# Machine-learning estimates for known or invented materials (not simulated directly)

At the ML-DFT-r2SCAN level, ScGaO₂ [Cmcm] shows a total solar absorptance of an opaque surface of 58.5 %.
At the ML-DFT-r2SCAN level, RaAg₂InS₄ [I222] shows a total solar absorptance of an opaque surface of 78.4 %.